Mg₂(OH)I [#62] by ML-r²SCAN shifted to the HSE06 gap + SOC → direct absorption at 589 nm 0.0 per μm
NaBe₂AsH₂ [#11] by ML-r²SCAN shifted to the HSE06 gap → direct absorption at 589 nm 0.0 per μm
Ba₂Sr₃CaZn₂Te₆S₃ [#1] by ML-r²SCAN+rVV10 shifted to the HSE06 gap → direct absorption at 589 nm 1.4 per μm
niobium pentafluoride [#15] by ML-r²SCAN+rVV10 shifted to the HSE06 gap → direct absorption at 589 nm 0.0 per μm